Compound  Symmetry  Method  Gap slope with pressure [meV/GPa]
CdAu2F12  P-4m2  ML-r2SCAN+rVV10  -54
MgSiF<sub>6</sub> (magnesium hexafluorosilicate)  R-3  ML-r2SCAN+rVV10  123
Ba2ScGaSe5  P-1  ML-r2SCAN+rVV10  -54
RbTaMoSeS3  Pmm2  ML-r2SCAN+rVV10  3